Values estimated by a neural network for real and hypothetical materials (not simulated directly)

[ML-DFT (r2SCAN)] Hf3Ag4S8 (P2_13), temp. 300 K: isotopically pure lattice thermal conductivity = 0.57 W/(m K)
[ML-r2SCAN+rVV10] LaZnPS (R-3m), at 300 K: isotopically pure lattice thermal conductivity = 4.7 W/(m K)
[ML-r2SCAN+rVV10] SrBi2O4 (R-3m): mean lattice thermal conductivity with one isotope of each element at 300 K by the Boltzmann equation in r2SCAN = 3.9 W/(m K)
[ML-r2SCAN+rVV10] ScAgSeS (Cm): mean lattice thermal conductivity with one isotope of each element at 300 K by the Boltzmann equation in r2SCAN = 1.07 W/(m K)